Task: estimate the ML-r²SCAN result for Nb$_3$Au$_2$ (space group R-3m).
Answer: visible light transmittance of a 10 nm film 17.3 %

Q: What does ML-r²SCAN+rVV10 give for Sr$_2$ZnSbAs (space group Cmc2$_1$)?
A: The slope of E$_g$ versus pressure is -21 meV/GPa.

Task: estimate the ML-r²SCAN result for NbMg$_2$BSe$_4$ (space group I-4) (300 K).
Answer: lattice thermal diffusivity 3.87 mm²/s

Q: What does ML-r²SCAN give for Ti5Rh3 (space group Im-3m)?
A: The reflectance at the dip minimum is 44.6 %.

Q: What does ML-r²SCAN give for MgAuBr$_5$ (space group P-1)?
A: The mean polar LO phonon energy is 20.7 meV.

Task: estimate the ML-HSE result for NiCN$_2$ (space group P6$_3$/mmc).
Answer: double refraction 0.868

Q: What does ML-r²SCAN shifted to the HSE06 gap give for SrMg$_3$(CO$_3$)$_4$ (space group Amm2)?
A: The lowest photon energy with direct absorption coefficient α$_{dir}$ ≥ 10 μm⁻¹ is 8.22 eV.

Q: What does ML-r²SCAN shifted to the HSE06 gap give for MgZn$_4$Te$_5$ (space group P3m1)?
A: The predicted absorption onset relative to the band gap is 0.092 eV.

Task: estimate the ML-r²SCAN result for CdNiCu (space group Cmcm).
Answer: ρλ along the worst axis 12.8 ×10⁻¹⁶ Ω m²

Q: What does ML-r²SCAN give for ZrMo$_{11}$ (space group I4$_1$/amd)?
A: The 700–1350 nm absorption cross section per volume of a sphere in water in the small-particle limit is 3.59 μm²/μm³.

Task: estimate the ML-r²SCAN+U result for BaAmVO$_4$ (space group I4mm).
Answer: solar absorptivity of the opaque material 80.6 %

Task: estimate the ML-r²SCAN+rVV10 result for CsGdMnSe$_3$ (space group Cmcm).
Answer: stiffness matrix element C$_{12}$ 13 GPa